ML estimates for known or invented materials (not calculations).

Calculations on a-ZrO₂ with an Os₃Ta overlayer, interfacial oxygen 7 nm⁻² with ML-r2SCAN (remark: a learned potential made the glass) yield a W_sep (unrelaxed) of 2.8 J m⁻².

With ML-r2SCAN, we obtain for a-HfO₂ with a ScY overlayer, interfacial oxygen 2 nm⁻² (remark: a learned potential made the glass) a W_sep (unrelaxed) of 4.2 J m⁻².

Calculations on a-SiO₂ with a Cr₃Bi overlayer with ML-r2SCAN (remark: a learned potential made the glass) yield a W_sep (unrelaxed) of 0.0 J m⁻².

Calculations on a-HfO₂ with a Bi₃Cu overlayer, interfacial oxygen 7 nm⁻² with ML-r2SCAN (remark: a learned potential made the glass) yield a W_sep (unrelaxed) of 2.4 J m⁻².

Calculations on a-HfO₂ with a NiPb overlayer with ML-r2SCAN (remark: a learned potential made the glass) yield a W_sep (unrelaxed) of 0.2 J m⁻².

With ML-r2SCAN, we obtain for a-ZrO₂ with a Ni₃Zr overlayer, interfacial oxygen 7 nm⁻² (remark: a learned potential made the glass) a W_sep (unrelaxed) of 3.5 J m⁻².

Calculations on a-ZrO₂ with a Mn₃In overlayer with ML-r2SCAN (remark: a learned potential made the glass) yield a W_sep (unrelaxed) of 0.8 J m⁻².

Calculations on a-ZrO₂ with a Be overlayer with ML-r2SCAN (remark: a learned potential made the glass) yield a W_sep (unrelaxed) of 3.0 J m⁻².

With ML-r2SCAN, we obtain for a-ZrO₂ with a largely disordered BeMo overlayer (remark: a learned potential made the glass) a W_sep (unrelaxed) of 3.1 J m⁻².

Calculations on a-SiO₂ with a Sr overlayer with ML-r2SCAN (remark: a learned potential made the glass) yield a W_sep (unrelaxed) of 3.2 J m⁻².

Calculations on a-HfSiO₄ with a Ta overlayer, interfacial oxygen 4.5 nm⁻² with ML-r2SCAN (remark: a learned potential made the glass) yield a W_sep (unrelaxed) of 1.9 J m⁻².

With ML-r2SCAN, we obtain for a-SiO₂ with a Re₃Hf overlayer (remark: a learned potential made the glass) a W_sep (unrelaxed) of 2.4 J m⁻².